Values estimated by a neural network for real and hypothetical materials.

Compound & Space group & Theory & Elastic constant C$_{13}$ [GPa] \\
\hline
CaVO$_{3}$ & P1, no. 1 & ML-r²SCAN+U & 104 \\
Sr$_{4}$IrPd & C2/c, no. 15 & ML-DFT-r2SCAN & 20 \\
YSrNi & Pmma & ML-r²SCAN+rVV10 & 18 \\
Cr$_{3}$BO$_{6}$ & Pnma, no. 62 & ML-r²SCAN+U & 146 \\
V4IrSbRh2 & P4/nmm & ML-DFT-r2SCAN & 141 \\
Ag$_{6}$NiYb$_{12}$ & R$\bar{3}$, no. 148 & ML-DFT-r2SCAN & 26 \\
Ba2ZnGe & P21/m & ML-DFT-r2SCAN & 15 \\
Lu$_{2}$ReO$_{5}$ & P4/n, no. 85 & ML-DFT-r2SCAN & 105 \\
BiTa$_{3}$O$_{9}$ & P2$_{1}$/m, no. 11 & ML-DFT-r2SCAN & 86 \\
Ba$_{6}$RhPtLi$_{2}$ & R3, no. 146 & ML-DFT-r2SCAN & 9 \\
CaAgSeF & P4/nmm, no. 129 & ML-DFT-r2SCAN & 46 \\
Ca$_{2}$PdSi$_{2}$ & Pmmm, no. 47 & ML-DFT-r2SCAN & 45 \\
Ba$_{3}$SrHfO$_{6}$ & R$\bar{3}$c, no. 167 & ML-DFT-r2SCAN & 49 \\
Cs$_{2}$Al$_{2}$O$_{3}$F$_{2}$ & P$\bar{1}$, no. 2 & ML-DFT-r2SCAN & 19 \\
MgHf$_{2}$WO$_{8}$ & Cmmm, no. 65 & ML-DFT-r2SCAN & 138 \\
ScSnTaO₆ & No. 102 & ML-DFT-r2SCAN & 148 \\